# A fitted model's guesses for materials that may not exist (not calculations)

Calculations on bilayer Nb$_2$CuS$_4$ with ML-r2SCAN+rVV10 (remark: this method failed a lab check) yield a separation energy per unit area of 0.404 J/m2.

Calculations on bilayer NbTe2S2 with ML-r2SCAN+rVV10 (remark: this method failed a lab check) yield a separation energy per unit area of 0.318 J/m2.

With ML-r2SCAN+rVV10, we obtain for bilayer NbCoTe3 (remark: this method failed a lab check) a separation energy per unit area of 0.344 J/m2.

With ML-r2SCAN+rVV10, we obtain for bilayer SbBr$_2$ (remark: this method failed a lab check) a separation energy per unit area of 0.198 J/m2.

With ML-r2SCAN+rVV10, we obtain for bilayer VFeS$_5$ (remark: this method failed a lab check) a separation energy per unit area of 0.375 J/m2.

With ML-r2SCAN+rVV10, we obtain for bilayer WCo$_2$Se$_4$ (remark: this method failed a lab check) a separation energy per unit area of 0.342 J/m2.

With ML-r2SCAN+rVV10, we obtain for bilayer PdCl$_2$ (remark: this method failed a lab check) a separation energy per unit area of 0.258 J/m2.

Calculations on bilayer NbPd2Te2 with ML-r2SCAN+rVV10 (remark: this method failed a lab check) yield a separation energy per unit area of 0.387 J/m2.